* CdBeTe2 (I-42d), Au on Cd's site: ML-HSE06 (remark: further charges may be stable) charge-state transition level (0/−) referenced to the VBM 0.49 eV
* calcium monoaluminate (P21/m, No. 11), Li incorporated on the Ca sublattice: ML-r²SCAN with HSE06 band edges (remark: further charges may be stable) charge-state transition level (0/−) referenced to the VBM 1.24 eV
* PdS (P42/m), N on S's site: ML-DD-RSH-CAM (remark: further charges may be stable) charge-state transition level (0/−) referenced to the VBM 0.67 eV
* Al3C3Tm (P63/mmc, No. 194), Al-on-C antisite defect: ML-DD-RSH-CAM (remark: further charges may be stable; 4f levels left out) charge-state transition level (0/−) referenced to the VBM 0.64 eV
* yttrium oxide fluoride (R-3m, No. 166), Zr incorporated on the Y sublattice: ML-HSE06 (remark: further charges may be stable) charge-state transition level (0/−) referenced to the VBM 5.99 eV
* sodium monophosphide (P212121, No. 19), C incorporated on the P sublattice: ML-HSE06 (remark: further charges may be stable) charge-state transition level (0/−) referenced to the VBM 0.86 eV
* CeCuMgS3 (P21/m, No. 11), Cu-on-Ce antisite defect: ML-DD-RSH-CAM (remark: further charges may be stable) charge-state transition level (0/−) referenced to the VBM 0.78 eV
* CdKSb (P4/nmm, No. 129), C incorporated on the Sb sublattice: ML-r²SCAN+rVV10 with HSE06 band edges (remark: further charges may be stable) charge-state transition level (0/−) referenced to the VBM 0.19 eV
* CuP2Se (Pbca, No. 61), N incorporated on the Se sublattice: ML-r²SCAN+rVV10 with HSE06 band edges (remark: further charges may be stable) charge-state transition level (0/−) referenced to the VBM 0.47 eV
* Sc2Si2O7 (Fd-3m), B on Si's site: ML-r²SCAN with HSE06 band edges (remark: further charges may be stable) charge-state transition level (0/−) referenced to the VBM 1.18 eV
* stannite CdCu2SnTe4, Rh incorporated on the Te sublattice: ML-DD-RSH-CAM (remark: further charges may be stable) charge-state transition level (0/−) referenced to the VBM 0.51 eV
* Sb2Te2Se (R-3m), N on Te's site: ML-HSE06 (remark: further charges may be stable) charge-state transition level (0/−) referenced to the VBM 0.00 eV